Learned estimates of DFT results (not first-principles results)

With ML-HSE06, we obtain for ScCaCl5 (space group C2/c, monoclinic) an electronic permittivity of 2.97.
Calculations on MgAlFeF8 (space group P1) with ML-r2SCAN and HSE06 yield an electronic permittivity of 2.10.